ML estimates for possibly hypothetical materials (not calculations)

[ML-r²SCAN] Pd2BiAg2Cu2 in C2/m: stiffness coefficient c33 = 151 GPa